Estimates from a network trained on simulations for known or invented materials (not simulated directly).

ML-r2SCAN+rVV10 with HSE06 band edges predicts that the point defect O<sub>i</sub> in Cs<sub>6</sub>OPo<sub>2</sub> (P-3m1, No. 164) (in the growth limit that most favours this defect) (remark: further charges may be stable) has a defect formation energy at mid-gap of 0.70 eV. ML-r2SCAN predicts that BeO<sub>5</sub>PbTi (Pnma, No. 62) has a low-frequency dielectric constant of 22.3. ML-r2SCAN gives amorphous La<sub>0.35</sub>Zr<sub>0.34</sub>Hf<sub>0.31</sub>O<sub>1.825</sub> (remark: a learned potential made the glass) a low-frequency dielectric constant of 22.9. ML-r2SCAN+rVV10 with HSE06 band edges predicts that Cu<sub>3</sub>VS<sub>4</sub>(100) on CrN(100) has a valence band step from the substrate to the film of -0.60 eV. ML-r2SCAN with hybrid band edges predicts that amorphous Si2Tb2O7 on GaN (remark: a learned potential made the glass; this method failed a lab check; 4f levels left out) has a conduction band offset (insulator minus the semiconductor) of 2.78 eV. ML-r2SCAN gives largely disordered BeZr on amorphous HfO2 (remark: a learned potential made the glass) an unrelaxed work of adhesion of 3.85 J/m². ML-HSE06+SOC gives the SiGe (18.75% Ge)/InAlP (18.75% In) heterojunction, (001) orientation, at the in-plane lattice constant of In<sub>0.0625</sub>Ga<sub>0.9375</sub>As (remark: this method failed a lab check) a conduction band step from the first layer to the second layer of 0.31 eV. ML-r2SCAN gives Al<sub>2</sub>Pd<sub>5</sub>Ti (I4/mmm, No. 139) an estimated VBM–CBM gap of 0.00 eV. ML-r2SCAN predicts that the HfH<sub>2</sub>/AlSb(110) contact has an interfacial energy per unit area (γ<sub>int</sub>) of 1.11 J/m². ML-r2SCAN gives Mg<sub>4</sub>Pd<sub>5</sub>V<sub>4</sub> (I4/m, No. 87) an enthalpy of formation of -0.36 eV/atom. ML-r2SCAN gives Ge<sub>3</sub>La<sub>3</sub>Pt<sub>2</sub>Si (P6<sub>3</sub>/mmc, No. 194) a plasma energy of 2.83 eV. ML-r2SCAN predicts that Li2Al2SiO6 (I4/mcm) has an electronic part of the relative permittivity at the r²SCAN level of 2.77. ML-r2SCAN gives the point defect V<sub>Cu</sub><sup>0</sup> in Al<sub>3</sub>Cu<sub>12</sub>Sc<sub>8</sub>Zn (P6<sub>3</sub>/mmc, No. 194) (Cu-rich) an energy of formation of 1.12 eV. ML-r2SCAN predicts that BiSbZr<sub>6</sub> (Pm-3, No. 200) has a shear modulus of 42.2 GPa. ML-r2SCAN+rVV10 gives K2NaGaH2F4 (I4/mmm) (remark: without LO-TO splitting) an ω<sub>max</sub>(Γ) of 1617 cm⁻¹. ML-r2SCAN predicts that ZnIn3Ga5TiO15 (C2/m) has an electronic part of the relative permittivity at the r²SCAN level of 4.05. ML-r2SCAN predicts that the WB/ZnSe(001) contact has an interfacial energy per unit area (γ<sub>int</sub>) of 2.11 J/m². ML-r2SCAN+rVV10 with HSE06 band edges gives monolayer SnO on CoSi2(111) (remark: this method failed a lab check) an n-type barrier height of 1.58 eV. ML-HSE06 with spin-orbit coupling where it matters, over all directions gives Ge<sub>7</sub>MoTe<sub>16</sub> (I-4, No. 82) (carriers: electrons) an electron effective mass of 0.77 mₑ. ML-r2SCAN+D3 gives amorphous As<sub>9</sub>Ge<sub>41</sub>S<sub>50</sub> (remark: a learned potential made the glass) a ΔE<sub>form</sub> of -0.16 eV/atom. ML-r2SCAN+rVV10 gives the (011) surface of BaGe6Te6S5 (Pccn) (from the bulk band edges) an ionization potential of 5.36 eV. ML-r2SCAN gives BiZnF5 (C2/c) an electron effective mass of 1.01 mₑ. ML-r2SCAN+rVV10 predicts that monolayer ZrNCl on Ru(11-20) has a rigid work of separation of 0.82 J/m². ML-r2SCAN predicts that the TiS/H-terminated diamond(100) contact has an interfacial energy per unit area (γ<sub>int</sub>) of 1.30 J/m².